Estimates, from a fitted model

Columns: ML-estimated compression modulus [GPa]; ML-estimated Debye characteristic temperature [K]; ML-estimated thermal conductivity [W/(cm K)]; ML-estimated Young's modulus [gigapascals]
NiClSe3 is 29.0, 204, 0.0207, 43.0
YbSi4Os is 144, 399, 0.072, 205
HoB2Rh3 is 230, 481, 0.228, 287
Zn$_{3}$Ni$_{2}$GeAsC$_{6}$ is 107, 388, 0.082, 119
V2Ni2AgO2F11 is 41.4, 311, 0.0120, 56
SrTePdO$_{6}$ is 95, 362, 0.0482, 119
Cmcm La3TaO7 is 127, 409, 0.0131, 181
Fm-3m TiBi is 73, 215, 0.0413, 98
Rb2Mg(CO3)2 is 49.8, 356, 0.0212, 66
SnIO is 26.7, 161, 0.0153, 37.3
Mn$_{0.1}$V$_{0.9}$ is 169, 418, 0.241, 141
Fe$_{11}$Sn$_{19}$ is 99, 302, 0.081, 133
Pd$_{0.94}$Nb$_{0.06}$ is 196, 281, 0.362, 151
ReF$_{3}$ is 25.7, 207, 0.062, 40.2
In$_{3}$Se$_{4}$ is 39.4, 178, 0.0366, 41.1
HoRu2SiNi is 169, 330, 0.124, 199
Fe0.12Mn0.88 is 112, 421, 0.079, 177
Si$_{6}$N$_{5}$ is 172, 884, 0.51, 289
C2/c NaScSi2Se6 is 30.8, 215, 0.0135, 38.0
TiSiSe is 74, 431, 0.175, 156
cubic CdCu (Pm$\bar{3}$m, no. 221) is 95, 231, 1.65, 77
BaAl2Se4 is 31.9, 226, 0.0141, 46.4
monoclinic HAuSi$_{2}$O$_{6}$ (C2/c, no. 15) is 37.0, 328, 0.051, 64
rhombohedral CuNiO$_{2}$ (R$\bar{3}$m, no. 166) is 150, 439, 0.137, 158
Ca$_{3}$Ge$_{3}$Mo$_{2}$O$_{12}$ is 132, 503, 0.0441, 150
Y0.53La0.47 is 34.1, 176, 0.116, 44.6
TeW$_{2}$C is 125, 246, 0.177, 147
V$_{2}$Sb is 116, 315, 0.078, 137
Cs$_{2}$Ca$_{2}$Ge$_{2}$C$_{2}$O$_{11}$ is 53, 342, 0.0143, 68
Si$_{6}$P is 89, 581, 0.207, 151
Ba$_{2}$Re$_{2}$TeCl$_{2}$O$_{10}$ is 35.2, 217, 0.0128, 45.9
orthorhombic Ni$_{3}$Fe$_{2}$O$_{8}$ (Cmce, no. 64) is 162, 480, 0.058, 162